Output of a DFT surrogate (not first-principles results):

Task: estimate the ML-r2SCAN+D3 result for amorphous gallium-germanium-arsenic-selenium-sulfur (14 at.% Ga, 19 at.% Ge, 18 at.% As, 5 at.% Se and 44 at.% S) (remark: a learned potential made the glass).
Answer: formation energy -0.30 eV/atom